Ir (111) on a berlinite-type GaPO4 (01−12) substrate
functional: ML-r2SCAN+rVV10
remark: this method failed a lab check
separation work: 1.07 J/m²

Y9Hf4C7N in R-3m
functional: ML-r2SCAN+rVV10
remark: without LO-TO splitting
top zone-centre optical mode: 602 1/cm

Ta6SbC4 in Cmcm, (130) surface
functional: ML-r2SCAN
E_surf: 1.46 J/m²

Sc22.7Si7.2Ta6.1O63.9 glass
functional: an ML model of a learned potential
density: 4.40 g/cm3